ML estimates for real and hypothetical materials (not simulated directly):

We ran ML-HSE06 on a (201)-oriented surface of orthorhombic La4Bi2O9 [#62] (from the bulk band edges) and found that its ionization potential is 5.32 eV. When a (10-11)-oriented surface of trigonal NaCuCdS2 [#156] (from the bulk band edges) is calculated with ML-HSE06, the ionization potential is 4.72 eV. We ran ML-r2SCAN+rVV10 on a (1-11)-oriented surface of triclinic BiXeF9 [#2] (from the bulk band edges) and found that its ionization potential is 9.97 eV. We ran ML-r2SCAN on the (11-1) surface of Y2Ga3Ge2RhO13 [Cc] (from the bulk band edges) and found that its ionization potential is 5.95 eV. We ran ML-r2SCAN on a (100)-oriented surface of monoclinic Bi3TlCr2O12 [#15] (from the bulk band edges) and found that its ionization potential is 7.20 eV. When the (10-11) surface of Hg2Hf7O16 [R-3] (from the bulk band edges) is calculated with ML-r2SCAN, the ionization potential is 6.70 eV. When the (010) surface of CaH3Se2Cl3O5 [C2/c] (from the bulk band edges) is calculated with ML-HSE06, the ionization potential is 7.90 eV. We ran ML-HSE06 on the (101) surface of MgSnN2 [I-42d] (from the bulk band edges) and found that its ionization potential is 5.79 eV. When a (100)-oriented surface of orthorhombic NH4In4I5 [#35] (from the bulk band edges) is calculated with ML-HSE06, the ionization potential is 5.46 eV. We ran ML-HSE06 on a (100)-oriented surface of orthorhombic Ca3P4 [#43] (from the bulk band edges) and found that its ionization potential is 4.29 eV. We ran ML-HSE06 on a (100)-oriented surface of monoclinic BiCr8TiSn7As7O48 [#5] (from the bulk band edges) and found that its ionization potential is 7.63 eV. We ran ML-r2SCAN on a (010)-oriented surface of orthorhombic BaNb6O16 [#38] (from the bulk band edges) and found that its ionization potential is 6.14 eV.